Estimated by a model fitted to DFT

rhombohedral CuGaO2(01-12)/orthorhombic Rb2PtS2(011) by estimated r2SCAN+rVV10 → work per unit area to separate the interface into two free surfaces 0.7 J/m²
Au(001)/Al-terminated 211 MAX-structured Ti2AlC(0001) interface by estimated r2SCAN+rVV10 (remark: this method has passed no lab check, and failed one on pairs that react) → reversible work per unit area to separate the interface into two free surfaces 3.1 J/m²
body-centered cubic Li(110)/cubic LaMg(110) by estimated r2SCAN+rVV10 → work per unit area to separate the interface into two free surfaces 1.2 J/m²
cubic V3Sb(110)/TaN(11-20) [P-6m2] by estimated r2SCAN+rVV10 → work per unit area to separate the interface into two free surfaces 5.1 J/m²